crystal  symmetry  theory  hole mass [m_e]
orthorhombic Na2Ge2Bi8O15F4  Amm2, no. 38  ML-DFT (r2SCAN)  2.77
orthorhombic Ga2MgSe4  Imm2, no. 44  ML-r²SCAN+rVV10  1.07
triclinic FeSBr6  P-1, no. 2  ML-r²SCAN+U+rVV10  3.7
monoclinic Ba2MnLaO7P  P2_1/m, no. 11  ML-r²SCAN+U  13.3
tetragonal HMnWO6  P4_2nm, no. 102  ML-r²SCAN+U  2.54
CdAlGeAs3  P21  ML-r²SCAN+rVV10  0.40
monoclinic CdMg2Te3  Cc, no. 9  ML-r²SCAN+rVV10  0.91
tetragonal In5AgSe8  P-42m, no. 111  ML-r²SCAN+rVV10  1.15
monoclinic Tm3ScSb4Pb8S24  C2/m, no. 12  ML-DFT (r2SCAN)  1.21
monoclinic CeCsNaS3  P2_1/m, no. 11  ML-r²SCAN+rVV10  4.1
monoclinic ThAg3F7  Cm, no. 8  ML-DFT (r2SCAN)  13.0
tetragonal MnRbNa2Cl6  I-42m, no. 121  ML-r²SCAN+U+rVV10  4.2
orthorhombic H27C28Br2N3  Pnma, no. 62  ML-r²SCAN+rVV10  5.9
orthorhombic Sr5P2OS  Cmc2_1, no. 36  ML-r²SCAN+rVV10  0.68
monoclinic NaSbSnS4  Pm, no. 6  ML-DFT (r2SCAN)  0.83
Ca2SI2  R-3m  ML-r²SCAN+rVV10  1.08